compound & functional & remark & Schottky barrier to the conduction band [eV] \\
\hline
CaAg on ZnO(0001) & ML-r2SCAN with HSE06 band edges & this method failed a lab check & -0.28 \\
VZn₃ on CdSe(000-1) & ML-r2SCAN with HSE06 band edges & this method failed a lab check & 0.17 \\
PdSi on AlGaN₂(000-1) & ML-r2SCAN with HSE06 band edges & this method failed a lab check & 1.86 \\
AuCu3 on CdS(0001) & ML-r2SCAN with HSE06 band edges & this method failed a lab check & 0.40 \\